According to ML-r2SCAN, tetragonal AuPt2Rh (space group P4/mmm) has a best-axis ρλ of 6.75 ×10⁻¹⁶ Ω m². At the ML-r2SCAN level, triclinic Co2Fe3Si5 (space group P1) shows a spin polarisation at the Fermi level of -17 %. According to ML-r2SCAN+rVV10 with HSE06 band edges, Fm-3m PaAs(100) on Cmcm NaAlF4(010) (remark: this method failed a lab check) has an EF − Ev at the interface of 7.28 eV. According to ML-r2SCAN, tetragonal BaRh2Y (space group P4/mmm) has a P-wave velocity VP of 3.70 km s⁻¹. According to ML-r2SCAN+rVV10, rhombohedral Ga3Se4TeY8 (space group R-3m) has a visible light transmittance of a 10 nm film of 47.0 %. At the ML-r2SCAN level, Sr2TlCuPoF7 (space group P21/c) shows a predicted lowest direct bandgap including spin-orbit interaction of 0.77 eV. According to ML-r2SCAN+U, trigonal BInO8Ta2 (space group P-3m1) has a hole effective mass along c of 3.2 mₑ. At the ML-r2SCAN level, SrCe2Sn3 (space group P4/mmm) shows a Poisson's ratio (μ) of 0.261.